## Sc₆Ta₃Pb₄C₆Sb₂ (C2/m, No. 12)
ML-r²SCAN results
shear modulus: 40.9 GPa

## CdZn3 (P63/mmc)
ML-r2SCAN+rVV10 results
shear modulus: 28.4 GPa

## AgInSnSe₄ (I-4, No. 82)
ML-r2SCAN+rVV10 results
shear modulus: 14.3 GPa

## CaCN₂ (Pmmm, No. 47)
ML-r2SCAN+rVV10 results
shear modulus: 23.4 GPa